Surrogate-model predictions for known or invented materials

We ran ML-r²SCAN+rVV10 on Cr(110) on a HfSi(210) substrate (remark: this method failed a lab check) and found that its work of separation is 3.60 J/m².
We ran ML-r²SCAN+rVV10 on CoAl(110) on Hf-ended SrHfO3(010) (orthorhombic perovskite structure) (remark: this method failed a lab check) and found that its work of separation is 1.38 J/m².